Ir3OsY2 (#166)
functional: ML-DFT (r2SCAN)
ωp: 3.72 eV